tetragonal Sc2Se4Zn (space group #82)
functional: ML-HSE06 with spin-orbit coupling where it matters, averaged at 300 K, over all directions
average hole effective mass (HSE06): 1.07 m_e

triclinic Ga2LiNaSe4 (space group #2)
functional: ML-r2SCAN+rVV10
hole effective mass: 1.07 m_e